# ML estimates

| compound | space group | functional | bulk modulus [GPa] |
|---|---|---|---|
| HfMn2Fe21 | P-62m | ML-DFT-r2SCAN | 150 |